# Approximate values from a learned model for possibly hypothetical materials (not first-principles results)

Crystal  Symmetry  Method  Birefringence at 589 nm
ScMgNaCl6  P-31c  ML-r²SCAN+rVV10 shifted to the HSE06 gap  0.0234
C10H5YO3  P-1  ML-r²SCAN+rVV10 shifted to the HSE06 gap  0.48
SrRaTeS  R3m  ML-r²SCAN+rVV10 shifted to the HSE06 gap  0.0249
SnZrSe3  Pnma  ML-r²SCAN shifted to the HSE06 gap  0.57
Na3NiB5O10  P-1  ML-r²SCAN shifted to the HSE06 gap  0.092
ScPbNaO4  Pmc21  ML-r²SCAN shifted to the HSE06 gap  0.094
CoNa2H5  P4/mmm  ML-r²SCAN shifted to the HSE06 gap  0.112
Bi2SnAg2S4O2  I-42d  ML-r²SCAN shifted to the HSE06 gap  0.232
AcO4N  P-62c  ML-r²SCAN shifted to the HSE06 gap  0.088
SiCH2Cl3  P21/c  ML-r²SCAN+rVV10 shifted to the HSE06 gap  0.031
RbK3F4  Cmmm  ML-r²SCAN+rVV10 shifted to the HSE06 gap  0.0010
F6H12Sc2  P-1  ML-r²SCAN+rVV10 shifted to the HSE06 gap  0.118
BeBaSe2  P-4m2  ML-r²SCAN+rVV10 shifted to the HSE06 gap  0.054
InZnCsP2  P-1  ML-r²SCAN+rVV10 shifted to the HSE06 gap  0.41
Li3N  P63/mmc  ML-r²SCAN shifted to the HSE06 gap  0.118
SrCaMgAsP  Cmc21  ML-r²SCAN shifted to the HSE06 gap+SOC  0.091